Surrogate-model predictions

Sr(001) on ZrO2(101) (tetragonal zirconia structure) was studied in ML-r2SCAN+rVV10 (remark: this method failed a lab check: a work of adhesion's change between two substrates), where its work of separation equals 0.84 J/m2.

a film of Y2Ge2O7(100) on K2PtCl6(111) was studied in ML-r2SCAN+rVV10, where its work of separation equals 0.53 J/m2.

Within ML-r2SCAN+rVV10, the AgMg(110)–rock salt-type BaO(001) interface (remark: this method failed a lab check: a work of adhesion's change between two substrates) is found to have a work of separation of 0.84 J/m2.

Within ML-r2SCAN+rVV10, a film of PtSb(10-10) on AlInP2(100) [zincblende (110)] (remark: this method failed a lab check: work of separation) is found to have a work of separation of 1.43 J/m2.

Pm-3m ScRh3(110) on Pnma Sb2Se3(101) was studied in ML-r2SCAN+rVV10 (remark: this method failed a lab check: work of separation), where its work of separation equals 2.6 J/m2.

Pm-3m LaCd(111) on P4/mbm Hf3Ge2(110) was studied in ML-r2SCAN+rVV10, where its work of separation equals 2.76 J/m2.

a film of Ru(0001) on Ti2O(10-10) was studied in ML-r2SCAN+rVV10, where its work of separation equals 5.77 J/m2.

Within ML-r2SCAN+rVV10, a film of Pt(111) on Ba3V2O8(01-12) (remark: this method failed a lab check: work of separation) is found to have a work of separation of 0.83 J/m2.

Within ML-r2SCAN+rVV10, a film of Mo3Ga(111) on Sc2O2S(0001) (remark: this method failed a lab check: work of separation) is found to have a work of separation of 1.89 J/m2.

a film of OsSi(110) on NaCl(100) was studied in ML-r2SCAN+rVV10, where its work of separation equals 0.36 J/m2.

R-3m Bi3Se4(0001) on R3m GeTe(11-20) was studied in ML-r2SCAN+rVV10 (remark: this method failed a lab check: work of separation), where its work of separation equals 0.27 J/m2.

a film of Ag(111) on LaGa2(10-12) was studied in ML-r2SCAN+rVV10, where its work of separation equals 1.75 J/m2.